64.3HfO2-19Al2O3-16.7TiO2 glass (mol%) by ML-r2SCAN meta-GGA (remark: a learned potential made the glass) => static k value 16.9
amorphous Zn81In13S6 oxide by ML-r2SCAN meta-GGA (remark: a learned potential made the glass) => static k value 12.6
48.5ZnO-19.7In2O3-18.9Al2O3-12.9Ga2O3 glass (mol%) by ML-r2SCAN meta-GGA (remark: a learned potential made the glass) => static k value 12.2
73.4ZnO-26.6Ta2O5 glass (mol%) by ML-r2SCAN meta-GGA (remark: a learned potential made the glass) => static k value 16.6
66.3MgO-30.1SiO2-3.6Al2O3 glass (mol%) by ML-r2SCAN meta-GGA (remark: a learned potential made the glass) => static k value 8.3
In28Se72 glass by ML-r2SCAN meta-GGA (remark: a learned potential made the glass) => static k value 17.4
81.7SnO2-13.6ZnO-4.7Al2O3 glass (mol%) by ML-r2SCAN meta-GGA (remark: a learned potential made the glass) => static k value 14.3
29.9La2O3-50.6HfO2-19.5GeO2 glass (mol%) by ML-r2SCAN meta-GGA (remark: a learned potential made the glass) => static k value 19.9
amorphous Ir93Ba7 oxide by ML-r2SCAN meta-GGA (remark: a learned potential made the glass) => static k value 14.5
Al0.51Hf0.26La0.23O0.652N0.652 glass by ML-r2SCAN meta-GGA (remark: a learned potential made the glass) => static k value 17.6
50La2O3-47Nb2O5-3B2O3 glass (mol%) by ML-r2SCAN meta-GGA (remark: a learned potential made the glass) => static k value 22.1
Si0.74Al0.26O0.955N0.61 glass by ML-r2SCAN meta-GGA (remark: a learned potential made the glass) => static k value 6.74
71SiO2-23.9B2O3-5.2La2O3 glass (mol%) by ML-r2SCAN meta-GGA (remark: a learned potential made the glass) => static k value 4.90
33.3Ta2O5-45.3ZrO2-21.3TiO2 glass (mol%) by ML-r2SCAN meta-GGA (remark: a learned potential made the glass) => static k value 21.4
amorphous Si55Mg34B11 oxide by ML-r2SCAN meta-GGA (remark: a learned potential made the glass) => static k value 5.76
Ge43Ti42Se15 glass by ML-r2SCAN meta-GGA (remark: a learned potential made the glass) => static k value 19.3